Estimates, from a fitted model

Table. ML-estimated bandgap [eV].
Cu0.92Sr0.08O (P63mc), 1.24
KInSn2Se6, 1.82
RbYHgTe3, 1.69
Er2Cr3O12, 2.39
K0.96Cs0.04CdCO3F, 5.22
LaSCl0.8I0.2, 3.59
ordered Hg0.5Cd0.5Te, 0.38
ZnSm2BaS5, 2.57
V2SrSeO8, 2.44
Cu2PCl, 1.86
Ir3Ca12N11, 0.54
RuLaCa2O6, 1.39
Cs2Ga2O5, 4.14
CoBr3, 1.76
CsCa2Ta3P2O15, 4.31
Na2ZnSnO4, 3.53
Fe2SeRuO7, 1.85
Zn1.02Cu2.06Si0.41Sn0.456Ge0.114Se4, 1.39
Bi1.5Sb0.5Te1.9Se1.1, 0.24
Cd3Cs2I8, 3.29
Sr3Ba2Cu2Cr2O5, 0.93
AlAgZn2Se4, 2.37
As2H9NO8 (P21/c, No. 14), 5.19
Ba3Gd1.85Y0.15P4S16, 3.44